Output of a DFT surrogate for real and hypothetical materials (not calculations)

compound	space group	functional	plasma frequency ωp [eV]
tetragonal bismuth nickel iridium oxide BiNiIrO₆	#102	ML-DFT (r2SCAN)	0.3